Machine-learning estimates, not calculations

P63/mmc Ta4AlC3(0001) on I4/mcm Pt3Ge(101) by ML-r2SCAN+rVV10 -> ideal work of separation 5.03 J m-2
Pmmn Cu3Sn(001) on P6/mmm NbAu2(10-11) by ML-r2SCAN+rVV10 -> ideal work of separation 2.52 J m-2